Estimated by a model fitted to DFT

With surrogate r2SCAN+rVV10, we obtain for tetragonal Ba₂ZrO₄ (001) covered by cubic LaB₆ (111) (remark: this method failed a lab check: work of separation) a separation work of 0.8 J m⁻².
With surrogate r2SCAN+rVV10, we obtain for rhombohedral KSmS₂ (0001) covered by orthorhombic ZrTe₅ (010) (remark: this method failed a lab check: work of separation) a separation work of 0.3 J m⁻².
Calculations on the VSi-ended V₃Si (001) (A15 type)/Ni (111) interface with surrogate r2SCAN+rVV10 (remark: this method has passed no lab check, and failed one on pairs that react) yield an ideal work of separation (W_sep) of 4.9 J m⁻².
With surrogate r2SCAN+rVV10, we obtain for trigonal NiTe₂ (0001) covered by cubic LaH₂ (111) a separation work of 2 J m⁻².
With surrogate r2SCAN+rVV10, we obtain for tetragonal MnIr (101) covered by cubic SrHg (100) a separation work of 2.3 J m⁻².
With surrogate r2SCAN+rVV10, we obtain for cubic K₂SnCl₆ (110) covered by Chevrel-phase Mo₃Te₄ (011̄2) (remark: this method failed a lab check: work of separation) a separation work of 0.4 J m⁻².
With surrogate r2SCAN+rVV10, we obtain for Td-TaIrTe₄ (001) covered by orthorhombic ZrGe₂ (010) a separation work of 1 J m⁻².
With surrogate r2SCAN+rVV10, we obtain for rhombohedral CdCN₂ (011̄2) covered by cubic GeTe (110) a separation work of 0.5 J m⁻².
Calculations on NaCl-type KI (100) covered by wurtzite CuI (112̄0) with surrogate r2SCAN+rVV10 yield a separation work of 0.2 J m⁻².
With surrogate r2SCAN+rVV10, we obtain for bct In (001) covered by hexagonal Zr (101̄0) a separation work of 2.5 J m⁻².
With surrogate r2SCAN+rVV10, we obtain for Au(111) on YAlO3(100) (orthorhombic perovskite structure) (remark: this method failed a lab check: a work of adhesion's change between two substrates) an ideal work of separation (W_sep) of 1 J m⁻².
Calculations on cubic spinel ZnAl₂S₄ (111) covered by rhombohedral KYS₂ (0001) with surrogate r2SCAN+rVV10 yield a separation work of 0.9 J m⁻².